Values estimated by a neural network for materials that may not exist (not simulated directly).

HfO2 covered by crystalline PtTc | ML-r²SCAN (remark: a learned potential made the glass) | W_sep (unrelaxed) 2.09 J m⁻²
LaPrS3 [Pnma] | ML-r²SCAN (remark: 4f levels left out) | predicted bandgap 1.18 eV
trigonal SrMg2Bi2(10-11) grown on trirutile MgSb2O6(100) | ML-r²SCAN+rVV10 with HSE06 band edges | valence band step from MgSb2O6 to SrMg2Bi2 3.75 eV
amorphous Sb52B20Mg15Al13 oxide | ML-r²SCAN+rVV10 (remark: a learned potential made the glass) | density 4.75 g/cm^3
NaSi2N3 [P61, #169] | ML-GW (G0W0@r²SCAN) | predicted bandgap 6.15 eV
Na2BaTe2 [P-3m1, #164] | ML-HSE06 | predicted bandgap 3.00 eV
stack with a mixed oxide of cesium (50%) and titanium (50%) between amorphous SiO2 and amorphous HfO2 | ML-r²SCAN (remark: a learned potential made the glass; this method failed a lab check; the HfO2 is largely crystalline) | threshold voltage shift -1.132 V
V3Ir4Zn [P4/mmm] | ML-r²SCAN | predicted bandgap 0.00 eV
rhombohedral RbLuS2(0001) grown on hexagonal MoSe2(0001) | ML-r²SCAN+rVV10 with HSE06 band edges | valence band step from MoSe2 to RbLuS2 0.82 eV
amorphous Zr68W23Fe4Sr5 | ML-r²SCAN (remark: a learned potential made the glass) | formation energy 0.23 eV/atom
Pb(111)/SrHfO3(001) (orthorhombic perovskite type) | ML-r²SCAN+rVV10 with HSE06 band edges | electron injection barrier 2.07 eV
Ca0.5Pb0.5Zr0.5Ge0.5O3/NaSbO3 on NdGaO3(001) | an ML model of a dielectric-dependent hybrid + SOC (remark: this method failed a lab check) | valence band step from NaSbO3 to Ca0.5Pb0.5Zr0.5Ge0.5O3 1.95 eV
Si0.58B0.42OxNy glass (N/(N+O) = 0.22) | ML-r²SCAN with HSE06's shift (remark: a learned potential made the glass; this method failed a lab check) | predicted Tauc bandgap Eg 5.67 eV
BaZnOS [Cmcm] | ML-r²SCAN+rVV10 | B0 74 GPa
Co40Fe45Te15 glass | ML-r²SCAN (remark: a learned potential made the glass) | density 7.97 g/cm^3
IrCu7Zn4 [P-1, #2] | ML-PBEsol | formation energy per atom -0.09 eV/atom
glassy B7Co87Ta6 | ML-r²SCAN (remark: a learned potential made the glass) | density 9.58 g/cm^3
BaTiO3/Y0.5Bi0.5Al0.25Sc0.75O3 heterojunction grown on AgNbO3(001) | an ML model of a dielectric-dependent hybrid + SOC (remark: this method failed a lab check) | conduction band step from BaTiO3 to Y0.5Bi0.5Al0.25Sc0.75O3 1.73 eV
BaCaS2 [R-3m] | ML-r²SCAN+rVV10 (remark: without LO-TO splitting) | highest optical phonon frequency at Γ 273 1/cm
cubic GeTe(111) grown on tetragonal CuGaSe2(110) | ML-r²SCAN+rVV10 with HSE06 band edges | valence band step from CuGaSe2 to GeTe 0.77 eV
R-3 ZnTiO3(10-14) on Fm-3m CsF(110), fit 3 | ML-r²SCAN+rVV10 with HSE06 band edges | valence band step from CsF to ZnTiO3 0.40 eV
cubic SrCl2(110)/antifluorite Be2C(111) interface | ML-r²SCAN+rVV10 (remark: this method failed a lab check) | work of separation (WoS) 0.29 J m⁻²
Li [P63/mmc], dilute S solute | ML-r²SCAN+rVV10 | heat of solution with respect to the pure elemental solute -2.75 eV
Hf13Pd5Ag2 [P4/mmm, #123] | ML-r²SCAN | formation energy per atom -0.39 eV/atom